These calculated values have been blurred a little, so none is exact

| formula | space group | system | method | transition level below conduction band (+1/0) [eV] |
|---|---|---|---|---|
| HfZrO4 | Pc | La on Hf's site next to interstitial H, an ordered alloy | approximate HSE06 | 5.18 |